Approximate values: calculated results with some random noise added.

[approximate DFT-r2SCAN] The ΔE$_{seg}$ (GaP bulk → interface) for the GaP/Si(001) interface containing O interstitials (1.69×10¹⁴ atoms/cm²) is -1.5 eV.
This section concerns migration of the Cu$_{Ta}$–V$_{Ta}$ pair in bcc tantalum metal (#229), whose highest saddle-point energy for solute jumps in approximate DFT-r2SCAN is 1.1 eV.
The short answer is that the approximate r2SCAN (Ansatz, on VASP's structure, k points: 3) Φ$_{Bn}$ shift for carbon incorporated in the film on the silicon site surrounded by 8 titanium and 1 silicon atoms (site 12) in sample 18 of silicon contacted with amorphous Ti$_{0.50}$Si$_{0.50}$ is 0.0 eV.
The predicted highest saddle-point energy for solute jumps for migration of the P$_{Si}$–V$_{Si}$ pair in fluorite-type nickel disilicide (#225), using approximate DFT-r2SCAN, is about 1.3 eV.
Question: For a SrF$_2$(110)/SnO$_2$(100) junction, what is the valence-band offset (SrF$_2$ minus SnO$_2$) in approximate r2SCAN+rVV10 with HSE06 band edges? Answer: -1.95 eV.
For reference, the approximate r2SCAN (VASP, relaxed) Φ$_{Bn}$ shift for Al for Si in plane 4 (site 6, with 4 Si as neighbours) at a contact of amorphous Ti0.50Si0.50 on Si, wide sample 6 is about 0.21 eV.
For the C-doped a-Ti$_{0.50}$(Si,Ge)0.50/Si$_{0.5}$Ge$_{0.5}$ contact (wide-cell sample 9, dopant on Ge site 5 in plane 2, with 3 Ge and 1 Si neighbors), the approximate r2SCAN (Ansatz, unrelaxed) segregation energy relative to the bulk is 0.38 eV.
With exchange and correlation described by approximate DFT-HSE06, the barrier to migration in the [0 0 1] direction for Ag interstitial migration in polar orthorhombic hafnium dioxide (#29, +1 charge state) is 1.30 eV.
Q: What is the approximate r2SCAN (VASP, relaxed) segregation energy relative to the bulk for Se for Ge in plane 5 (site 3, with 1 Ge and 3 Si as neighbours) at a contact of amorphous Ti0.50(Si,Ge)0.50 on Si0.5Ge0.5, sample 4? A: -0.65 eV.
Going by approximate r2SCAN+rVV10 with HSE06 band edges, the hole Schottky barrier for 1L-ZrSe$_2$/Au(111) (remark: this method failed a lab check: a barrier's change between two contacts, against spectra) should be about 0.2 eV.
Based on approximate r2SCAN (VASP, on a learned potential's structure, cutoff ev: 450, mesh ang: 32), the segregation energy per defect for a Σ = 5 (210) boundary in copper containing oxygen in interstitial void 1 is estimated at -0.94 eV.
In approximate r2SCAN+rVV10 with HSE06 band edges, the valence-band offset (PtTe$_2$ minus ZrSSe) associated with ZrSSe on PtTe2 (remark: unreliable, as it has next to no gap; this method failed a lab check: barrier for holes) is about 1.19 eV.
The approximate HSE06+SOC number for the valence-band offset (In$_{0.625}$Al$_{0.375}$P minus Zn$_{0.375}$Cd$_{0.625}$S) of the In$_{0.625}$Al$_{0.375}$P/Zn$_{0.375}$Cd$_{0.625}$S heterojunction, coherently strained to (110)-oriented Ge is about 1.03 eV.
In the case of the In$_{0.0625}$Al$_{0.9375}$P/Al$_{0.375}$Ga$_{0.625}$P heterojunction, coherently strained to (001)-oriented GaP, the valence-band offset (In$_{0.0625}$Al$_{0.9375}$P minus Al$_{0.375}$Ga$_{0.625}$P) from approximate HSE06+SOC is -0.19 eV.
Our approximate DFT-HSE06 estimate of the E$_m$ in the (0 0 1) plane for Mo interstitial migration in bulk 2H-tungsten diselenide (#194, +2 charge state, unpaired electrons: 4) (remark: r2SCAN's barrier changed by -0.13 eV from the smaller supercell to the larger, so it may not be converged in the cell's size) is about 0.6 eV.
The approximate DFT-r2SCAN segregation energy relative to bulk silicon for the Si$_{0.5}$Ge$_{0.5}$/Si(110) interface containing Cu interstitials (1.19×10¹⁴ atoms/cm²) (remark: the alloy is an ordered stand-in) is -0.01 eV.
With exchange and correlation described by approximate r2SCAN+rVV10 with HSE06 band edges, the electron Schottky barrier for CaAg(010)/Y$_2$SiO$_5$(11-1) (remark: this method failed a lab check: a barrier's change between two metals on one substrate) is about 1.2 eV.
